ML-r2SCAN with HSE06 band edges predicts that Ti3Cu4 on AlN(0001) (remark: this method failed a lab check) has a Schottky barrier to the conduction band of 2.81 eV.
ML-r2SCAN with HSE06 band edges predicts that MgGa2 on α-Ga2O3(0001) (remark: this method failed a lab check) has a Schottky barrier to the conduction band of 0.13 eV.
ML-r2SCAN with HSE06 band edges predicts that TiNi2Ga on α-Ga2O3(0001) (remark: this method failed a lab check) has a Schottky barrier to the conduction band of 0.27 eV.
ML-r2SCAN with HSE06 band edges gives Au<sub>2</sub>Bi in contact with aluminum antimonide (001) (remark: this method failed a lab check) a Schottky barrier to the conduction band of 1.05 eV.
ML-r2SCAN with HSE06 band edges gives Ti<sub>5</sub>Sn<sub>3</sub> in contact with β-Ga<sub>2</sub>O<sub>3</sub>(010) (remark: this method failed a lab check) a Schottky barrier to the conduction band of 0.13 eV.
ML-r2SCAN with HSE06 band edges gives pentaniobium trisilicide in contact with In<sub>2</sub>AsP(001) (remark: this method failed a lab check) a Schottky barrier to the conduction band of -0.01 eV.
ML-r2SCAN with HSE06 band edges gives HfPt3 on InAlP2(110) (remark: this method failed a lab check) a Schottky barrier to the conduction band of 1.09 eV.
ML-r2SCAN with HSE06 band edges predicts that ScAu in contact with boron arsenide (110) (remark: this method failed a lab check) has a Schottky barrier to the conduction band of 1.44 eV.
ML-r2SCAN with HSE06 band edges gives ScRe<sub>2</sub> in contact with H-terminated diamond(001) (remark: this method failed a lab check) a Schottky barrier to the conduction band of 3.96 eV.
ML-r2SCAN with HSE06 band edges gives Hf2Si on AlGaN2(0001) (remark: this method failed a lab check) a Schottky barrier to the conduction band of 0.78 eV.
ML-r2SCAN with HSE06 band edges predicts that Zr<sub>5</sub>Si<sub>3</sub> in contact with AlGaN<sub>2</sub>(10-10) (remark: this method failed a lab check) has a Schottky barrier to the conduction band of 1.56 eV.
ML-r2SCAN with HSE06 band edges predicts that titanium monosulfide in contact with H-terminated diamond(111) (remark: this method failed a lab check) has a Schottky barrier to the conduction band of 4.79 eV.
ML-r2SCAN with HSE06 band edges gives LaPt<sub>5</sub> in contact with silicon(001), with Ti segregation (remark: this method failed a lab check) a Schottky barrier to the conduction band of 0.58 eV.
ML-r2SCAN with HSE06 band edges gives vanadium disilicide in contact with O-terminated diamond(001) (remark: this method failed a lab check) a Schottky barrier to the conduction band of 3.08 eV.
ML-r2SCAN with HSE06 band edges predicts that dimolybdenum nitride in contact with silicon(001) (remark: this method failed a lab check) has a Schottky barrier to the conduction band of 0.56 eV.
ML-r2SCAN with HSE06 band edges gives Nb3Au2 on O-terminated diamond(111) (remark: this method failed a lab check) a Schottky barrier to the conduction band of 3.62 eV.
ML-r2SCAN with HSE06 band edges gives ZrSi on N-terminated diamond(110) (remark: this method failed a lab check) a Schottky barrier to the conduction band of 2.78 eV.
ML-r2SCAN with HSE06 band edges predicts that YIr<sub>2</sub> in contact with 3C-SiC(110) (remark: this method failed a lab check) has a Schottky barrier to the conduction band of 0.70 eV.
ML-r2SCAN with HSE06 band edges gives Sc<sub>3</sub>In in contact with c-BN(001) (remark: this method failed a lab check) a Schottky barrier to the conduction band of 3.11 eV.
ML-r2SCAN with HSE06 band edges gives Yb3Ge5 on H-terminated diamond(110) (remark: this method failed a lab check) a Schottky barrier to the conduction band of 4.28 eV.
ML-r2SCAN with HSE06 band edges predicts that PdAs2 on 4H-SiC(0001) (remark: this method failed a lab check) has a Schottky barrier to the conduction band of 1.20 eV.
ML-r2SCAN with HSE06 band edges gives copper(II) sulfide in contact with AlGaN<sub>2</sub>(0001) (remark: this method failed a lab check) a Schottky barrier to the conduction band of 1.47 eV.
ML-r2SCAN with HSE06 band edges predicts that Zr3Cu4Si2 on AlGaN2(000-1) (remark: this method failed a lab check) has a Schottky barrier to the conduction band of 1.86 eV.
ML-r2SCAN with HSE06 band edges gives Sc3Si5 on AlN(0001) (remark: this method failed a lab check) a Schottky barrier to the conduction band of 2.65 eV.
ML-r2SCAN with HSE06 band edges predicts that Ti<sub>2</sub>Ga in contact with silicon(110) (remark: this method failed a lab check) has a Schottky barrier to the conduction band of 0.31 eV.
ML-r2SCAN with HSE06 band edges gives Zr<sub>2</sub>Rh in contact with germanium(001) (remark: this method failed a lab check) a Schottky barrier to the conduction band of 0.42 eV.
ML-r2SCAN with HSE06 band edges gives titanium aluminum carbide 312 in contact with diamond(001) (remark: this method failed a lab check) a Schottky barrier to the conduction band of 3.98 eV.
ML-r2SCAN with HSE06 band edges predicts that TaRh<sub>3</sub> in contact with silicon(110), with Ge segregation (remark: this method failed a lab check) has a Schottky barrier to the conduction band of 0.63 eV.
ML-r2SCAN with HSE06 band edges predicts that NbCr<sub>2</sub> in contact with AlGaN<sub>2</sub>(10-10) (remark: this method failed a lab check) has a Schottky barrier to the conduction band of 1.57 eV.
ML-r2SCAN with HSE06 band edges predicts that PtGa<sub>2</sub> in contact with SiGe(001) (remark: this method failed a lab check) has a Schottky barrier to the conduction band of 0.84 eV.
ML-r2SCAN with HSE06 band edges gives zirconium monohydride in contact with AlGaN<sub>2</sub>(0001) (remark: this method failed a lab check) a Schottky barrier to the conduction band of 1.03 eV.
ML-r2SCAN with HSE06 band edges gives Ag<sub>3</sub>Sn in contact with zinc oxide (0001) (remark: this method failed a lab check) a Schottky barrier to the conduction band of -0.22 eV.